Predictions of a model fitted to DFT

When glassy (La$_{2}$O$_{3}$)$_{0.308}$(SiO$_{2}$)$_{0.342}$(PbO)$_{0.288}$(Al$_{2}$O$_{3}$)$_{0.062}$ is calculated with ML-r2SCAN with HSE06's shift (remark: a learned potential made the glass; this method failed a lab check), the predicted Tauc gap is 3.85 eV. We ran ML-r2SCAN with HSE06's shift on glassy (SiO$_{2}$)$_{0.553}$(Na$_{2}$O)$_{0.201}$(GeO$_{2}$)$_{0.189}$(Al$_{2}$O$_{3}$)$_{0.057}$ (remark: a learned potential made the glass; this method failed a lab check) and found that its predicted Tauc gap is 5.30 eV. When glassy (Al$_{2}$O$_{3}$)$_{0.44}$(Y$_{2}$O$_{3}$)$_{0.284}$(SiO$_{2}$)$_{0.276}$ is calculated with ML-r2SCAN with HSE06's shift (remark: a learned potential made the glass; this method failed a lab check), the predicted Tauc gap is 6.00 eV. We ran ML-r2SCAN with HSE06's shift on amorphous As28Ge18S54 (remark: a learned potential made the glass; this method failed a lab check) and found that its predicted Tauc gap is 1.94 eV. We ran ML-r2SCAN with HSE06's shift on amorphous Nb37Si33Hf30 oxide (remark: a learned potential made the glass; this method failed a lab check) and found that its predicted Tauc gap is 4.51 eV. We ran ML-r2SCAN with HSE06's shift on amorphous Si15S53Te32 (remark: a learned potential made the glass; this method failed a lab check) and found that its predicted Tauc gap is 0.95 eV. We ran ML-r2SCAN with HSE06's shift on glassy Ge$_{29}$As$_{12}$Se$_{59}$ (remark: a learned potential made the glass; this method failed a lab check) and found that its predicted Tauc gap is 1.45 eV. When glassy B$_{0.6}$Te$_{0.4}$O$_{1.074}$N$_{0.418}$ is calculated with ML-r2SCAN with HSE06's shift (remark: a learned potential made the glass; this method failed a lab check), the predicted Tauc gap is 3.12 eV.